Approximate values from a learned model for known or invented materials (not calculations).

At the ML-HSE06 level, amorphous Si48Sr47Ta5 oxynitride with 34% N (remark: a learned potential made the glass) shows an estimated bandgap with tail states of 3.80 eV.